A fitted model's guesses for real and hypothetical materials

[ML-r2SCAN+rVV10] Pm-3m ScAl3(100) on P63/mmc MoTe2(0001) (remark: this method failed a lab check): work of separation = 0.68 J/m²
[ML-r2SCAN with HSE06's shift] non-crystalline Ge17Se69S14 (at.%) (remark: a learned potential made the glass; this method failed a lab check): predicted Tauc gap = 1.79 eV
[ML-r2SCAN+rVV10 with HSE06 band edges] hexagonal CdSe(10-10) grown on PbSb2O6(10-11), coincidence cell 2: valence offset (film less substrate) = 1.19 eV
[ML-HSE06] Na2AgAcO4 (space group C2/c): predicted band gap = 2.35 eV
[ML-r²SCAN] BaSi on ZnTe(001): interface energy = -1.35 J/m²
[ML-r2SCAN+rVV10 with HSE06 band edges] Pd(110) contact to 1L antimonene (remark: this method failed a lab check): electron barrier = 1.03 eV
[ML-r²SCAN] Gd2YH3O3 (space group Imm2), Y and H on each other's sites, charge: 0: energy to exchange two nearby atoms = 5.84 eV
[ML-r2SCAN+rVV10] Sb2Se2O bilayer (remark: this method failed a lab check): work of separation = 0.327 J/m²